Surrogate-model predictions

surrogate r2SCAN+rVV10 predicts that Im-3m W(110) on R-3m RbYS2(10-14) (remark: this method failed a lab check: work of separation) has an interfacial work of separation of 1.2 J/m².

surrogate r2SCAN+rVV10 predicts that a tantalum disilicide (0001) (P6$_{4}$22)/terbium arsenide (100) (Fm$\bar{3}$m) stack has an interfacial work of separation of 1.9 J/m².

surrogate r2SCAN+rVV10 gives Os(0001) on Ta-ended TaN(0001) (ε-TaN structure) (remark: this method has passed no lab check, and failed one on pairs that react) an interfacial work of separation of 6.6 J/m².

surrogate r2SCAN+rVV10 predicts that Sb(0001) on OsB2(110) (ruthenium diboride structure) (remark: this method has passed no lab check, and failed one on pairs that react) has an interfacial work of separation of 1.2 J/m².